Surrogate-model predictions

## Pm-3m PrB6(111) on Pm-3m FeCo(110)
ML-estimated r²SCAN+rVV10 results
work of separation: 3 J/m^2

## Pnma PtGe(001) on P4/mmm K2PtCl4(001)
ML-estimated r²SCAN+rVV10 results
remark: this method failed a lab check: work of separation
work of separation: 0.3 J/m^2

## Pm-3m HoHg(110) on Cmce Ga(111)
ML-estimated r²SCAN+rVV10 results
work of separation: 2.1 J/m^2

## Au (111) grown on Mo₃Ga (100)
ML-estimated r²SCAN+rVV10 results
work of separation: 3.3 J/m^2

## SrMoO₄ (001) grown on NaYS₂ (10-14)
ML-estimated r²SCAN+rVV10 results
work of separation: 0.9 J/m^2

## Fm-3m VH2(111) on I41md TaAs(101)
ML-estimated r²SCAN+rVV10 results
work of separation: 2.3 J/m^2

## Sm (0001) grown on SrCuAs (0001)
ML-estimated r²SCAN+rVV10 results
remark: this method failed a lab check: work of separation
work of separation: 1 J/m^2

## TmIn₃ (100) grown on CdZnTe₂ (100) [zincblende (110)]
ML-estimated r²SCAN+rVV10 results
remark: this method failed a lab check: work of separation
work of separation: 1 J/m^2

## TiSb₂ (101) grown on Cr₃C₂ (001)
ML-estimated r²SCAN+rVV10 results
work of separation: 3.2 J/m^2

## Sn (110) grown on Cr₃C (011)
ML-estimated r²SCAN+rVV10 results
work of separation: 3 J/m^2

## Ir₃Si₄ (100) grown on Y₄C₅ (100)
ML-estimated r²SCAN+rVV10 results
work of separation: 2.5 J/m^2

## ThO₂ (111) grown on Sr₂PdO₃ (001)
ML-estimated r²SCAN+rVV10 results
work of separation: 1 J/m^2

## Fe (110)/tetragonal zirconia-structured ZrO₂ (101) interface
ML-estimated r²SCAN+rVV10 results
remark: this method failed a lab check: a work of adhesion's change between two substrates
work of separation: 1.8 J/m^2

## CrB₄ (001) grown on PtF₄ (100)
ML-estimated r²SCAN+rVV10 results
remark: this method failed a lab check: work of separation
work of separation: 2.8 J/m^2

## ThOS (001) grown on tetragonal BaTiO₃ (100)
ML-estimated r²SCAN+rVV10 results
work of separation: 1 J/m^2

## P63/mmc Na3As(0001) on Fmmm Rb2P3(111)
ML-estimated r²SCAN+rVV10 results
work of separation: 0.3 J/m^2

## VP (10-10) grown on Ba₂ZrS₄ (001)
ML-estimated r²SCAN+rVV10 results
remark: this method failed a lab check: work of separation
work of separation: 0.5 J/m^2

## PrB₆ (111) grown on PdHg (101)
ML-estimated r²SCAN+rVV10 results
work of separation: 1.8 J/m^2

## bcc W (111) grown on tetragonal YSi₂ (001)
ML-estimated r²SCAN+rVV10 results
work of separation: 4.3 J/m^2

## P4/mmm FePt(101) on P63/mmc Sc2O2S(0001)
ML-estimated r²SCAN+rVV10 results
remark: this method failed a lab check: work of separation
work of separation: 1 J/m^2

## WN (10-10) grown on Cu₃Sn (021)
ML-estimated r²SCAN+rVV10 results
work of separation: 1.1 J/m^2

## Cu₂ZnGeS₄ (001) grown on LiBr (100)
ML-estimated r²SCAN+rVV10 results
work of separation: 0.5 J/m^2

## Ti₃InN (100) grown on Mo₂B (211)
ML-estimated r²SCAN+rVV10 results
work of separation: 4.1 J/m^2

## PaN (111) grown on In₄Te₃ (010)
ML-estimated r²SCAN+rVV10 results
remark: this method failed a lab check: work of separation
work of separation: 1.1 J/m^2

## P21/c MoO2(10-1) on Pmmn RuB2(110)
ML-estimated r²SCAN+rVV10 results
work of separation: 2 J/m^2

## CdCN₂ (01-12) grown on NaInS₂ (10-14)
ML-estimated r²SCAN+rVV10 results
work of separation: 0.5 J/m^2

## P63/mmc Re(10-10) on R-3c Ni3C(01-12)
ML-estimated r²SCAN+rVV10 results
work of separation: 5.3 J/m^2

## CdAs₂O₆ (10-10) grown on Rb₂Se (110)
ML-estimated r²SCAN+rVV10 results
work of separation: 0.9 J/m^2

## P21/m NbSe3(001) on I4/mcm BaTe2(112)
ML-estimated r²SCAN+rVV10 results
remark: this method failed a lab check: work of separation
work of separation: 0.6 J/m^2

## LiGa (100) grown on TiTc (100)
ML-estimated r²SCAN+rVV10 results
work of separation: 3.7 J/m^2

## Re(0001) on B-ended MoB2(0001) (rhombohedral MoB2 structure)
ML-estimated r²SCAN+rVV10 results
remark: this method has passed no lab check, and failed one on pairs that react
work of separation: 4.6 J/m^2

## Pd (100) grown on BiTi₈O₇ (010)
ML-estimated r²SCAN+rVV10 results
work of separation: 3.4 J/m^2